Within an ML model of the study of a defect (r²SCAN, against HSE06's band edges), a Cl interstitial defect (Cl<sub>i</sub>) in ordered Cd<sub>0.5</sub>Zn<sub>0.5</sub>SiP<sub>2</sub> [No. 82] (remark: further charges may be stable) is found to have an E<sub>f</sub>(defect) at E<sub>F</sub> = (E<sub>V</sub> + E<sub>C</sub>)/2 for the most favorable chemical potentials of 3.7 eV.
Within ML-DFT-r2SCAN, Al and In on each other's sites in ordered In<sub>0.75</sub>Al<sub>0.25</sub>P [No. 215] (charge: 0) is found to have an E<sub>f</sub> (close antisite pair) of -0.1 eV.
Within ML-DFT-r2SCAN, the BaNa<sub>2</sub>Si<sub>3</sub>Se<sub>7</sub> (010) surface [No. 13] is found to have a surface energy σ of 0.3 J/m^2.
The (10-10) surface of YCu2Sn [P63/mmc] was studied in ML-DFT-r2SCAN, where its energy of oxygen adsorption with the regularized-restored SCAN (r²SCAN) functional equals -2.2 eV.
amorphous SiBaO<sub>x</sub>N<sub>y</sub> (Si:Ba = 80:20, O:N = 63:37) was studied in ML-r²SCAN+rVV10 (remark: a learned potential made the glass), where its ΔE<sub>form</sub> equals -2.3 eV atom⁻¹.
Within ML-DFT-HSE06, BaMg2As2 [P-3m1] is found to have an ε<sub>∞</sub> of 7.8.
Within ML-r²SCAN+rVV10, CoAl(110) on Mo-ended SrMoO3(001) (cubic perovskite structure) (remark: this method failed a lab check) is found to have a work of interfacial separation per unit area of 2.2 J/m^2.
A Tm-on-Ba antisite defect (TmBa) in BaTm<sub>4</sub>Si<sub>5</sub>O<sub>17</sub> [No. 11] was studied in ML-r²SCAN with HSE06 band edges (remark: further charges may be stable; 4f levels left out), where its (+1/0) charge transition level above the VBM equals 5.7 eV.
the zirconium nitride (100)/ML bismuth oxychloride contact was studied in ML-r²SCAN+rVV10 with HSE06 band edges (remark: this method failed a lab check), where its n-type Schottky barrier equals -0.8 eV.
Within ML-DFT-r2SCAN, TlCuO [Pnma] is found to have a static dielectric constant ε<sub>0</sub> of 18.
a tetragonal Ti<sub>5</sub>Si<sub>4</sub> (101)/monoclinic bismuth vanadate (110) stack, fit 3 was studied in ML-r²SCAN+rVV10 (remark: this method failed a lab check), where its interface separation energy equals 2.4 J/m^2.
Within ML-r²SCAN+U, Cr(SH)F [No. 19] is found to have a hole effective mass m<sub>p</sub>* of 4 m0.
Within ML-r²SCAN+rVV10, amorphous Al<sub>0.52</sub>Ge<sub>0.48</sub>O<sub>1.74</sub> (remark: a learned potential made the glass) is found to have a Young modulus of 105 GPa.
CaAl<sub>2</sub>SiO<sub>6</sub> [No. 13] was studied in ML-DFT-r2SCAN, where its electron effective mass m* equals 0.5 m0.
Within ML-r²SCAN+U, fluorite thorium(IV) oxide is found to have an electron effective mass m* of 1.8 m0.
Within ML-r²SCAN with HSE06 band edges, a N-on-S antisite defect (NS) in Ca<sub>3</sub>Zr<sub>6</sub>InS<sub>3</sub>N<sub>9</sub> [No. 1] (at the chemical potential limit most favorable to the defect) (remark: further charges may be stable) is found to have a defect formation energy with E<sub>F</sub> halfway between the VBM and CBM of 2.2 eV.